Mn3Mo5 (P4/mmm, no. 123) by ML-DFT (r2SCAN) → formation energy per atom 0.13 eV/atom